Values estimated by a neural network for known or invented materials:

## film of crystalline HfC on amorphous HfO₂, with 7 interfacial O atoms per nm²
ML-DFT-r2SCAN results
remark: a learned potential made the glass
unrelaxed work of separation: 2.58 J/m²